Estimates, from a fitted model

Columns: ML-estimated Debye temperature Θ_D [K]; ML-estimated formation enthalpy [eV per atom]; ML-estimated thermal conductivity [W/m·K]
Ca4Pt0.1Ir2.9O10, 380 -2.06 4.11
Sr2CuTe0.49W0.51O6, 390 -2.34 2.13
V0.77Tm0.23, 240 0.00 7.8
RuNbSi, 360 -0.70 6.9
NaAl0.93Ga0.07Si (P4/nmm), 370 -0.20 3.76
BiCo4Lu, 250 -0.21 9.7
Cu2CrFe, 360 0.13 22.5
In0.86Rh0.14, 170 -0.24 27.6